ScLaO2Se (space group P-1, No. 2), temperature: 300 K; ML-r²SCAN; isotopically pure lattice thermal conductivity 5.2 W/(m K)